Approximate values: calculated results with some random noise added.

Method: approximate HSE06 hybrid DFT; property: association energy (neutral defects, positive means attraction); structure: Te on As's site next to a vacancy of Ga in zinc-blende GaAs (F-43m) (remark: v_Ga can rearrange into a lower defect); value: about 2.2 eV.
Applied to Al on Hf's site next to In on Hf's site in monoclinic HfO2 (P21/c) (remark: the host may rearrange around Al_Hf–In_Hf(0)), approximate HSE06 hybrid DFT gives the association energy (neutral defects, positive means attraction) as about 1.76 eV.
Our approximate HSE06 hybrid DFT estimate of the association energy (neutral defects, positive means attraction) for a complex of aluminum-site zinc and nitrogen-site sulfur in 2H-AlN is 5.49 eV.
System: a complex of a hydrogen interstitial and hafnium-site magnesium in monoclinic ordered Hf₀.₅Zr₀.₅O₂ (#7, alloy in an ordered configuration) (remark: the host may rearrange around Mg_Hf(0)); functional: approximate HSE06 hybrid DFT; association energy (neutral defects, positive means attraction): about 4.76 eV.
Estimated association energy (neutral defects, positive means attraction) for a complex of a carbon vacancy defect and silicon-site titanium in 4H-SiC (approximate HSE06 hybrid DFT): about 2.22 eV.
Here the association energy (neutral defects, positive means attraction) for a complex of a sodium interstitial and a substitutional aluminum dopant in diamond cubic Si is given by approximate HSE06 hybrid DFT as about 1.8 eV.
[approximate HSE06 hybrid DFT] The association energy (neutral defects, positive means attraction) for a complex of silicon-site phosphorus and oxygen-site nitrogen in quartz (SiO₂) (#154) is about 5.41 eV.
